{"compound": "SnPtTi", "space_group": "F-43m", "method": "ML-r2SCAN+rVV10", "r2SCAN-BTE orientationally averaged lattice thermal conductivity at 300 K in the isotopically pure limit [W/m·K]": 19.2}